Estimates, from a fitted model

Columns: ML-estimated Debye characteristic temperature [K]; ML-estimated volume modulus [GPa]; ML-estimated heat of formation [eV/atom]; ML-estimated thermal conductivity [W/mK]
Al$_{0.47}$Ga$_{0.53}$As | 360 75 -0.51 16.0
Ba3Al2O6 | 350 95 -3.30 1.98
KFeAs$_{2}$S$_{7}$ | 220 21.1 -0.45 1.58
Ta$_{0.88}$V$_{0.12}$ | 250 193 -0.01 32.6
MgN$_{6}$ | 390 32.8 0.21 5.2
MnRh$_{2}$S$_{4}$ (Fd-3m, No. 227) | 310 106 -0.67 5.4
TbSr$_{2}$ | 140 17.3 0.04 5.2
TaPtGe | 250 207 -0.51 5.6
PrSi$_{2}$Ni | 440 113 -0.82 24.4
Nb$_{0.75}$Sc$_{0.25}$ | 240 139 -0.04 17.7
LaRh$_{2}$Zn$_{20}$ | 340 98 -0.26 25.8
FeIn | 280 84 0.02 9.9
Y$_{3}$Pt$_{2}$In$_{0.45}$Pd$_{8.55}$ | 290 150 -0.82 32.4
CoPt$_{2}$Te$_{2}$ | 210 97 -0.26 12.7
Mo$_{0.5}$Ru$_{0.5}$ | 430 282 -0.01 47.5
Ta$_{0.2}$Nb$_{1.8}$Te | 260 96 -0.36 5.3